Compound & Symmetry & Case & Theory & Ionisation energy [eV] \\
\hline
Pb2B5O9I & Pnn2 & (110) surface & ML-r²SCAN & 6.3 \\
Ta$_2$Ga$_2$CdO$_9$ & R$\bar{3}$c, rhombohedral & (0001) surface plane & ML-r²SCAN & 6.7 \\
Ga$_2$SrTe$_4$ & I422, tetragonal & (100) surface plane & ML-r²SCAN+rVV10 & 5.7 \\
AsLaO4 & Pbcn & (010) surface & ML-r²SCAN+rVV10 & 7.3 \\